Task: estimate the ML-r2SCAN meta-GGA result for NdBi2O4Br [P4/mmm].
Answer: hole effective mass in the ab plane 1.00 m0

Task: estimate the ML-r2SCAN meta-GGA result for ZnCdS2 [R3m].
Answer: hole effective mass in the ab plane 0.72 m0